Estimates, from a fitted model

# ML-estimated band gap [eV]; ML-estimated melting point [K]; ML-estimated Debye temperature Θ_D [kelvin]; ML-estimated formation enthalpy [eV/at.]
YPSe4 | 1.94, 1173, 204, -1.0
ErZnO3 | 4.03, 1904, 409, -2.8
Li6Zr2S7 | 2.47, 1436, 390, -1.7
ZnTi2(AsO5)2 | 3.23, 1348, 482, -2.2
Cu2Ca2Bi4O10 (P2_1/c) | 1.69, 1342, 279, -1.6
La2ZnS4 | 2.74, 1668, 282, -2.0
LaBiSbClO4 | 2.21, 1313, 292, -2.2
Ba0.2Zn2.8N2 | 1.45, 1530, 426, -0.19
Cu1.71Ag0.09S (R-3m) | 1.96, 1197, 260, -0.26
MgLa1.8Nd0.2IrO6 | 0.79, 1912, 396, -2.8
Cl4.92Cs2I1.08Sn | 3.13, 761, 124, -1.6
Cs2AgBi0.13Sb0.87Br6 | 2.14, 803, 139, -1.2
Eu3Al2P4 | 0.86, 1803, 308, -1.3
LaTeP | 0.61, 1682, 253, -1.4
H1.7F0.3 (P6_3/mmc) | 12.04, 56.5, 182, -0.31
TlAgSe0.97Te0.03 | 0.69, 862, 128, -0.25
Sn0.64Ca0.36S | 1.39, 1210, 270, -1.2
EuCu2SnSe3.2S0.8 | 1.62, 1113, 209, -0.9
In2Bi3O7I | 2.55, 1349, 242, -1.4
GePt0.9Pd0.1Se4 | 1.04, 1017, 209, -0.36
LaCs2H7Pt | 2.95, 964, 177, -0.51
Ta0.02Ti0.98S2 | 0.75, 1466, 327, -1.4
As6Eu5Si2 | 0.83, 1534, 231, -1.1
Sr2V2NiO8 | 2.26, 1666, 415, -2.6